Compound & Space group & Theory & Total (electronic + ionic) dielectric constant \\
\hline
LaNbO4 & C2/c & ML-DFT-r2SCAN & 23.0 \\
Ba₂Ca₆BeP₆ & P1 & ML-DFT-r2SCAN & 16.9 \\
MgMnO2 & I-42d & ML-r²SCAN+U and HSE06 & 7.0 \\
Cs₂HfMo₃O₁₂ & R32 & ML-r²SCAN+U & 9.1 \\
Tl₃Li₂Cu₃Ti₄O₁₂ & Cccm & ML-r²SCAN+U & 21.3 \\
SrCs₂GeSe₃S & P1 & ML-r²SCAN and r²SCAN+rVV10 & 8.2 \\
Hf2Nb7BiAs2O28 & P6322 & ML-DFT-r2SCAN & 53.7 \\
Ba2Li3TaCr2Se4O16 & P-1 & ML-r²SCAN and HSE06 & 10.2 \\